Estimated by a model fitted to DFT

Substitutional Ag on the Zn sublattice next to substitutional Si on the Zn sublattice in zinc-blende ZnS was studied in surrogate HSE06, where its E_B (neutral) equals 2.28 eV.
Within estimated HSE06, a single Sb atom replacing Si and Ga at a site normally held by Si side by side in alpha-quartz SiO2 (P3221) is found to have a binding energy for Ga_Si(0) + Sb_Si(+1) → Ga_Si–Sb_Si(+1) of 0.36 eV.
The Si interstitial and the V_C defect on neighbouring sites in 3C-SiC was studied in ML-predicted HSE06, where its neutral complex dissociation energy equals 4.41 eV.
Within ML-estimated HSE06, Cd on Hf's site next to Ti on Hf's site in monoclinic HfO2 is found to have a neutral-state association energy of 0.33 eV.
A complex of gallium replacing a zinc atom and interstitial cobalt in InGaZnO4 (P2/m) (an ordered alloy) was studied in surrogate HSE06, where its binding energy when E_F lies at mid-gap equals -0.93 eV.
Within ML-estimated HSE, a complex of vanadium in an interstitial position and Cl at the N position in hexagonal boron nitride is found to have a complex binding energy (isolated defects minus complex) for Cl(N)•• + vanadiumᵢ• ⇌ (Cl(N)-vanadiumᵢ)••• of -1.52 eV.
Within estimated HSE06, the Cl_O-W_In pair in bixbyite In2O3 (Ia-3) is found to have a neutral binding energy of -0.73 eV.
A nearest-neighbor pair of a Cl interstitial and a Sn atom occupying a Ga site in β-Ga2O3 was studied in ML-estimated HSE06, where its pair binding energy for a Fermi level at mid-gap equals -0.5 eV.
Within surrogate HSE06, Y at a site normally held by Ga and substitutional Mg on the Ga site side by side in wurtzite GaN (P63mc) is found to have a stabilization energy of the pair in Mg_Ga(-1) + Y_Ga(0) → Mg_Ga–Y_Ga(-1) of 0.01 eV.
Ag on Zn's site next to Te on O's site in wurtzite ZnO (P63mc) was studied in estimated HSE06, where its pair binding energy (Ag_Zn(+1) + Te_O(+2) → Ag_Zn–Te_O(+3)) equals 1.38 eV.
One Y atom in place of a host Hf atom and K substituting for Hf on neighbouring sites in HfZrO4 (Pc) (an ordered alloy) was studied in surrogate HSE06, where its binding energy of the neutral pair equals 0.63 eV.
A complex of a Fe atom occupying an Al site and a F interstitial in α-Al2O3 (R-3c) was studied in estimated HSE06, where its binding energy (positive if they attract) (Fermi level at the conduction band's bottom) equals -0.39 eV.
Within estimated HSE06, the K_i defect in the first coordination shell of Si occupying one C site in diamond is found to have a binding energy of the +1 complex of -0.19 eV.
An interstitial Be atom in the first coordination shell of the Sb_Ti substitutional defect in anatase TiO2 was studied in surrogate HSE06, where its defect-pair binding energy for Sb_Ti(+1) + Be_i(+2) + 2 e⁻ → Sb_Ti–Be_i(+1) equals -0.15 eV.
A complex of La in place of one Y atom and an O_i interstitial in bixbyite Y2O3 was studied in ML-HSE06, where its binding energy for all-neutral constituents equals 0.16 eV.
A complex of an As atom occupying a Si site and a Pd_Si substitution in diamond cubic Si was studied in ML-estimated HSE06, where its binding energy of the complex formed via As_Si(+1) + Pd_Si(-1) → As_Si–Pd_Si(0) equals 0.77 eV.
A complex of an As_Al substitution and a Fe_Al substitution in wurtzite AlN was studied in surrogate HSE06, where its reaction energy gain for As_Al(+2) + Fe_Al(0) → As_Al–Fe_Al(+2) equals 0.02 eV.
Within ML-estimated HSE06, a Cl_O substitution paired with substitutional N on the O sublattice in cubic Sc2O3 (Ia-3) is found to have a charge-conserving binding energy for Cl_O(-1) + N_O(-1) → Cl_O–N_O(-2) of -0.02 eV.
Within ML-HSE06, the Nb_Si-V_N pair in β-Si3N4 is found to have a binding energy (positive if they attract) (Nb_Si(-1) + v_N(-1) → Nb_Si–v_N(-2)) of 2.96 eV.
The 1NN complex of a single B atom replacing In with the N interstitial in zinc-blende InP (F-43m) was studied in estimated HSE06, where its binding energy for all-neutral constituents equals 0.73 eV.
Within estimated HSE06, a nearest-neighbor pair of a Cl atom at an interstitial site and substitutional S on the O sublattice in quartz-type GeO2 is found to have a binding energy for E_F pinned at the host's own trapped hole's level of -0.41 eV.
F substituting for O beside a Ba atom occupying a Sn site in rutile SnO2 (P42/mnm) was studied in ML-estimated HSE06, where its reaction energy gain for Ba_Sn(+1) + F_O(+1) → Ba_Sn–F_O(+2) equals 0.66 eV.
A nearest-neighbor pair of a B vacancy and F on the As site in cubic BAs (F-43m) was studied in ML-estimated HSE06, where its binding energy (positive if they attract) (between neutral defects) equals 3.31 eV.
The Mg_Ce-Zr_Ce complex in ceria (CeO2) was studied in ML-estimated HSE06, where its binding energy (positive if they attract) (Mg_Ce(-2) + Zr_Ce(0) → Mg_Ce–Zr_Ce(-2)) equals 0.27 eV.
The W_Zr-Fe_i complex in monoclinic ZrO2 was studied in ML-estimated HSE06, where its complex binding energy with E_F at the conduction band's bottom equals 0.65 eV.
Within ML-HSE06, the C_S-F_S complex in bulk 2H-WS2 is found to have an association energy for C_S(-1) + F_S(+1) → C_S–F_S(0) of 0.8 eV.
Within ML-predicted HSE06, the Hf_Zr-La_Si complex in zircon, ZrSiO4 is found to have a fixed-charge binding energy for Hf_Zr(0) + La_Si(0) → Hf_Zr–La_Si(0) of 0.26 eV.
The Ga_O-Zr_Sn complex in litharge-type SnO was studied in estimated HSE06, where its binding energy of the -1 complex equals 0.09 eV.
Within ML-HSE06, a nearest-neighbor pair of a W_In substitution and a W_Ga substitution in CuAu-I ordered InGaAs2 (P-4m2) (an ordered alloy) is found to have a binding energy (positive if they attract) (between neutral defects) of -0.02 eV.
Within ML-HSE06, a Be_i interstitial next to interstitial Be in zinc-blende ZnSe is found to have a binding energy of the pair in charge state +4 of -1.4 eV.
Si at a La site next to Si substituting for O in hexagonal La2O3 was studied in surrogate HSE06, where its binding energy (positive if they attract) (between neutral defects) equals 3.22 eV.